ML-r2SCAN+rVV10 with HSE06 band edges predicts that a fluorine vacancy in monoclinic C₈H₄F₃Sb (space group P2₁/c) (remark: further charges may be stable) has a transition level above valence band (+1/0) of 1.7 eV.
ML-DFT-HSE06 predicts that Ce on Cd's site in Ag2CdSnSe3S (space group Cm) (remark: further charges may be stable) has a transition level above valence band (+1/0) of 0.8 eV.
ML-DFT-HSE06 gives an iron substitutional on zinc in triclinic K₃Rb₃Zn₂H₁₀ (space group P1̄) (remark: further charges may be stable) a transition level above valence band (+1/0) of 2.1 eV.
ML-r2SCAN with HSE06 band edges gives an iron vacancy in cubic KFeO₂ (space group P2₁3) (remark: further charges may be stable) a transition level above valence band (+1/0) of 1.4 eV.